Estimates, from a fitted model

Columns: ML-estimated atomic volume [Å³]; ML-estimated bulk modulus [GPa]; ML-estimated Young modulus [GPa]; ML-estimated energy of formation [eV/atom]; ML-estimated highest Γ-point phonon frequency [cm⁻¹]
S8Te3Zn2: 24.6, 25.0, 34.4, -0.28, 390
orthorhombic F4Se (P2_12_12_1): 15.61, 10.8, 18.2, -1.70, 750
monoclinic As2H2InKO8 (C2/c): 13.02, 39.6, 59, -1.62, 1700
BaH7C2P0.99Nb0.01O8: 10.48, 25.7, 30.9, -1.49, 3200
CeCo2Si8: 14.84, 130, 219, -0.46, 460
Ba4GaO8P: 16.42, 82, 91, -3.02, 940
TeBr2: 33.8, 13.2, 19.0, -0.32, 220
Au2Mo: 16.26, 195, 182, 0.08, 190
monoclinic H8NiO12V2Zn2 (Pc): 9.39, 59, 76, -1.54, 2600
Yb0.05Sc0.95: 25.5, 55, 73, -0.12, 230
Br6Mo3Se7Te: 28.5, 16.7, 22.9, -0.46, 370
C4CuMgN4S4: 19.29, 16.9, 21.6, 0.02, 2200
Na0.14Li1.86Sm2Ti3O10: 11.43, 142, 189, -3.32, 850
K2MoO3Se: 21.5, 22.9, 26.3, -1.90, 880
K3AsS4 (Cmc21): 28.0, 18.5, 17.3, -1.04, 430
F11Ge3O6V6: 12.62, 64, 97, -2.62, 740
C12O5Rh: 16.15, 14.9, 19.7, -0.14, 2500
K2O5SiTi: 14.24, 71, 107, -2.92, 1000
Cu6OsSc: 13.17, 150, 150, -0.07, 290
Ni2LiInGe2: 15.16, 96, 113, -0.35, 360
cubic Ba0.44Pb0.56TeO3 (Pm-3m): 18.06, 37.5, 51, -1.61, 700
Lu2CrO6 (P212121): 12.41, 136, 131, -2.95, 900
OSe3W3: 19.75, 52, 68, -0.69, 590
SrH16Au2N8O8: 10.08, 18.9, 22.2, -0.53, 3000